Estimates for ideal, clean interfaces

estimated r²SCAN+rVV10 gives the hexagonal Co(10-11)/monoclinic MoO₂(10-1) interface an ideal work of separation (W_sep) of 2.15 J/m^2.

estimated r²SCAN+rVV10 predicts that the orthorhombic ZrSi₂(021)/tetragonal Pt₃Ge(211) interface has an ideal work of separation (W_sep) of 3.52 J/m^2.

estimated r²SCAN+rVV10 gives Pm-3m TmAu(111) on R-3 MgTiO3(0001) (remark: this method failed a lab check: work of separation) an ideal work of separation (W_sep) of 2.23 J/m^2.

estimated r²SCAN+rVV10 gives the cubic LaMg₃(111)/cubic Li₂Te(111) interface (remark: this method failed a lab check: work of separation) an ideal work of separation (W_sep) of 0.74 J/m^2.

estimated r²SCAN+rVV10 predicts that the cubic DyH₂(110)/trigonal La₂O₂Se(0001) interface (remark: this method failed a lab check: work of separation) has an ideal work of separation (W_sep) of 0.94 J/m^2.

estimated r²SCAN+rVV10 gives a Zr(0001) coating on Mo₂N(101) (anti-anatase structure) (remark: this method has passed no lab check, and failed one on pairs that react) a separation work of 4.76 J/m^2.

estimated r²SCAN+rVV10 gives the trigonal V₆C₅(0001)/cubic ThRh₃(111) interface an ideal work of separation (W_sep) of 4.83 J/m^2.

estimated r²SCAN+rVV10 predicts that Al(001) on B-ended YB2(0001) (aluminium diboride structure) (remark: this method has passed no lab check, and failed one on pairs that react) has a separation work of 4.02 J/m^2.

estimated r²SCAN+rVV10 gives the cubic BeTe(111)B/rhombohedral TlBiS₂(0001) interface an ideal work of separation (W_sep) of 0.41 J/m^2.

estimated r²SCAN+rVV10 gives the cubic TbHg(111)/cubic HfN(100) interface an ideal work of separation (W_sep) of 2.18 J/m^2.

estimated r²SCAN+rVV10 gives the hexagonal Ti₃SiC₂(0001)/tetragonal CuInS₂(101) interface (remark: this method failed a lab check: work of separation) an ideal work of separation (W_sep) of 3.56 J/m^2.

estimated r²SCAN+rVV10 predicts that a Cu₃Au(111) coating on LiGaO₂(100) (β-NaFeO2 structure) (remark: this method failed a lab check: a work of adhesion's change between two substrates) has a separation work of 1.55 J/m^2.

estimated r²SCAN+rVV10 predicts that the orthorhombic KAs(001)/orthorhombic OsSb₂(101) interface has an ideal work of separation (W_sep) of 0.8 J/m^2.

estimated r²SCAN+rVV10 predicts that a NiAl(110) coating on MgWO₄(010) (wolframite structure) (remark: this method failed a lab check: a work of adhesion's change between two substrates) has a separation work of 0.72 J/m^2.

estimated r²SCAN+rVV10 gives the cubic UO₃(110)/tetragonal NdOCl(001) interface an ideal work of separation (W_sep) of 0.88 J/m^2.

estimated r²SCAN+rVV10 gives the orthorhombic Ti₉Se₂(100)/rhombohedral PtCoO₂(01-12) interface an ideal work of separation (W_sep) of 4.7 J/m^2.

estimated r²SCAN+rVV10 gives the cubic V(110)/rhombohedral TlBiTe₂(10-14) interface (remark: this method failed a lab check: work of separation) an ideal work of separation (W_sep) of 2.5 J/m^2.

estimated r²SCAN+rVV10 gives P63/mmc Ru(10-11) on Fm-3m ZrN(100) an ideal work of separation (W_sep) of 3.25 J/m^2.

estimated r²SCAN+rVV10 gives Imma BaAg2(011) on P6322 Ni3N(10-11) an ideal work of separation (W_sep) of 2.24 J/m^2.

estimated r²SCAN+rVV10 predicts that the tetragonal Sn(101)/hexagonal MoP(0001) interface has an ideal work of separation (W_sep) of 4.04 J/m^2.

estimated r²SCAN+rVV10 gives the tetragonal Mo₅Si₃(100)/monoclinic CoGe(100) interface an ideal work of separation (W_sep) of 3.69 J/m^2.

estimated r²SCAN+rVV10 gives the tetragonal Sn(110)/cubic GaAs(110) interface (remark: this method failed a lab check: work of separation) an ideal work of separation (W_sep) of 0.78 J/m^2.

estimated r²SCAN+rVV10 gives Cu3Au(111) on V-ended V3Si(001) (A15 structure) (remark: this method has passed no lab check, and failed one on pairs that react) a separation work of 3.73 J/m^2.

estimated r²SCAN+rVV10 gives the hexagonal BN(0001)/cubic ZnTe(111)B interface an ideal work of separation (W_sep) of 0.25 J/m^2.

estimated r²SCAN+rVV10 predicts that the orthorhombic Li₂PdO₂(001)/hexagonal Si₃N₄(10-10) interface has an ideal work of separation (W_sep) of 2.9 J/m^2.

estimated r²SCAN+rVV10 gives the trigonal Ta₂C(01-11)/rhombohedral Ca₂Pt₃O₈(0001) interface (remark: this method failed a lab check: work of separation) an ideal work of separation (W_sep) of 4.09 J/m^2.

estimated r²SCAN+rVV10 gives the orthorhombic CuSe₂(001)/tetragonal Ag₂BaGeS₄(110) interface (remark: this method failed a lab check: work of separation) an ideal work of separation (W_sep) of 0.64 J/m^2.

estimated r²SCAN+rVV10 gives P63/mmc MnBi(10-10) on P63/mmc BN(0001) (remark: this method failed a lab check: work of separation) an ideal work of separation (W_sep) of 0.23 J/m^2.

estimated r²SCAN+rVV10 predicts that a Pd(111) coating on ZnTiO₃(0001) (ilmenite structure) (remark: this method failed a lab check: a work of adhesion's change between two substrates) has a separation work of 1.26 J/m^2.

estimated r²SCAN+rVV10 gives the tetragonal NdOBr(001)/orthorhombic CsPbBr₃(010) interface an ideal work of separation (W_sep) of 0.31 J/m^2.

estimated r²SCAN+rVV10 gives the orthorhombic Pd₃Te₂(010)/cubic CdF₂(110) interface (remark: this method failed a lab check: work of separation) an ideal work of separation (W_sep) of 0.78 J/m^2.

estimated r²SCAN+rVV10 predicts that the hexagonal Ti₃Al(10-10)/cubic TbHg(100) interface has an ideal work of separation (W_sep) of 3.1 J/m^2.